amorphous Lu24S76 by ML-r2SCAN+rVV10 (remark: a learned potential made the glass) → density 4.91 g/cm³
Pm-3m ErMg(110) on P63/mmc Pt2Si3(0001) by ML-r2SCAN+rVV10 (remark: this method failed a lab check) → work of separation 3.22 J/m²
amorphous phosphorus titanium tantalum oxide (Ti/(P+Ti+Ta) = 0.33, Ta/(P+Ti+Ta) = 0.13) by ML-r²SCAN (remark: a learned potential made the glass) → static dielectric constant 11.5
amorphous Te65La35 oxide by ML-r2SCAN+rVV10 (remark: a learned potential made the glass) → formation energy -2.01 eV/atom
Mg2[Al2O4(OH)](OH) [P2_1/c] by ML-r²SCAN → electron effective mass 0.41 m_e
C11H7ClN4O [P-1] by ML-r²SCAN → electronic permittivity by r2SCAN 3.17
monolayer ZrNCl supported on In(001) by ML-r2SCAN+rVV10 → unrelaxed work of separation 0.29 J/m²
InWSe4 [P-421m] by ML-r2SCAN+U → predicted band gap 0.61 eV
(011)-oriented LaAsP surface [P2_1/c] by ML-r²SCAN → surface energy 0.75 J/m2
LaRh2(100) (Fd-3m) on top of AuBr(001) (P4_2/ncm) by ML-r2SCAN+rVV10 (remark: this method failed a lab check) → work of separation 1.72 J/m²
diamond(110) with an ErH2 overlayer by ML-r2SCAN with HSE06 band edges (remark: this method failed a lab check; 4f levels left out) → electron barrier 4.28 eV
La15Y5Al8Au12 [I4/m] by ML-r²SCAN → predicted band gap 0.00 eV
ScGaSiO5 [P4mm] by ML-HSE06 with spin-orbit coupling where it matters, over all directions → electron effective mass 0.53 m_e
BaZn3C3 [P2_1/m] by ML-r²SCAN → predicted band gap 0.00 eV
a-Al0.9Ta0.1O1.16N0.29/4H-SiC interface by ML-r2SCAN with hybrid band edges (remark: a learned potential made the glass; this method failed a lab check) → electron barrier 0.78 eV
monolayer BiOI on VTe2 by ML-r2SCAN+rVV10 → unrelaxed work of separation 0.23 J/m²